Compound & Functional & Remark & Φ$_{Bn}$ [eV] \\
\hline
monolayer BiOBr on NiTe2 & ML-r²SCAN+rVV10 with HSE06 band edges & this method failed a lab check & -0.15 \\